Estimates for ideal, clean interfaces

cubic CdS(110) covered by tetragonal FePt(001) | ML-r2SCAN+rVV10 (remark: this method failed a lab check: work of separation) | interface separation energy: 1.7 J m-2